Estimated by a model fitted to DFT

ML-estimated r²SCAN+rVV10 predicts that a film of L12 ScRh3(100) on orthorhombic GeSe(100) (remark: this method failed a lab check: work of separation) has a work of separation of 2.42 J/m². ML-estimated r²SCAN+rVV10 gives a film of bcc Ta(111) on orthorhombic Cu3Ge(100) a work of separation of 3.74 J/m². ML-estimated r²SCAN+rVV10 predicts that a film of L10 NbIr(101) on tetragonal Sr4As2O(101) (remark: this method failed a lab check: work of separation) has a work of separation of 1.67 J/m². ML-estimated r²SCAN+rVV10 gives a film of rhombohedral IrF3(01-12) on monoclinic ScAl3N4(010) [wurtzite (11-20)] a work of separation of 2.69 J/m². ML-estimated r²SCAN+rVV10 predicts that La(001) on a rock salt-type TaN(110) substrate (remark: this method has passed no lab check, and failed one on pairs that react) has a work of separation of 3.18 J/m². ML-estimated r²SCAN+rVV10 predicts that a film of cubic ZrRh3(111) on orthorhombic InSbS3(001) (remark: this method failed a lab check: work of separation) has a work of separation of 2.15 J/m². ML-estimated r²SCAN+rVV10 gives Mo(110) on YF3(111) (β-YF3 structure) (remark: this method failed a lab check: a work of adhesion's change between two substrates) a work of separation of 0.79 J/m². ML-estimated r²SCAN+rVV10 gives Pt3Sn(111) on WSi-ended W5Si3(110) (W5Si3 structure) (remark: this method has passed no lab check, and failed one on pairs that react) a work of separation of 3.97 J/m². ML-estimated r²SCAN+rVV10 predicts that a film of hexagonal BeO(10-10) on orthorhombic Ca2SnO4(010) has a work of separation of 1.1 J/m². ML-estimated r²SCAN+rVV10 predicts that a film of hexagonal LaCu2(10-10) on orthorhombic Ag2GeO3(010) (remark: this method failed a lab check: work of separation) has a work of separation of 3.41 J/m². ML-estimated r²SCAN+rVV10 predicts that In(101) on a TaN-terminated ε-TaN-type TaN(11−21) substrate (remark: this method has passed no lab check, and failed one on pairs that react) has a work of separation of 1.84 J/m². ML-estimated r²SCAN+rVV10 predicts that a film of cubic HoTl(100) on ZrSi2-type HfGe2(001) has a work of separation of 2.66 J/m².